Task: estimate the ML-r2SCAN+rVV10 result for amorphous Si₃₂.₈Al₃.₆O₄₈.₃N₁₅.₂ (remark: a learned potential made the glass).
Answer: gravimetric density 2.52 g/cm³

Task: estimate the ML-r2SCAN+rVV10 result for amorphous Ge-In-Te-Se (29 at.% In, 23 at.% Te and 7 at.% Se, balance Ge) (remark: a learned potential made the glass).
Answer: gravimetric density 5.78 g/cm³

Task: estimate the ML-r2SCAN+rVV10 result for amorphous Ba-Zr-Hf-O (cation ratio Ba:Zr:Hf = 41:31:28) (remark: a learned potential made the glass).
Answer: gravimetric density 6.23 g/cm³

Q: What does ML-r2SCAN give for Fe-B glass (31 at.% B, balance Fe) (remark: a learned potential made the glass)?
A: The gravimetric density is 7.15 g/cm³.

Task: estimate the ML-r2SCAN+rVV10 result for amorphous Nb-As-Si (31 at.% As and 16 at.% Si, balance Nb) (remark: a learned potential made the glass).
Answer: gravimetric density 6.99 g/cm³

Q: What does ML-r2SCAN+rVV10 give for amorphous Zr-Ta-Te-O (cation ratio Zr:Ta:Te = 42:40:18) (remark: a learned potential made the glass)?
A: The gravimetric density is 6.40 g/cm³.

Task: estimate the ML-r2SCAN+rVV10 result for amorphous Ge-Sb-S (34 at.% Sb and 14 at.% S, balance Ge) (remark: a learned potential made the glass).
Answer: gravimetric density 5.26 g/cm³

Task: estimate the ML-r2SCAN+rVV10 result for amorphous As22Ge7Se37Te34 (remark: a learned potential made the glass).
Answer: gravimetric density 4.88 g/cm³